Ti$_2$PSe$_2$ bilayer
functional: ML-r2SCAN+rVV10
remark: this method failed a lab check
interlayer separation energy: 0.374 J m-2

ScPd$_5$Ga$_7$ (Imm2)
functional: ML-r2SCAN meta-GGA
estimated E$_g$: 0.00 eV

NaIr(SO3)2 (P3), (10-11) surface
functional: ML-r2SCAN+U
surface formation energy: 0.54 J m-2

SrCuAg (P-6m2)
functional: ML-r2SCAN meta-GGA
estimated E$_g$: 0.00 eV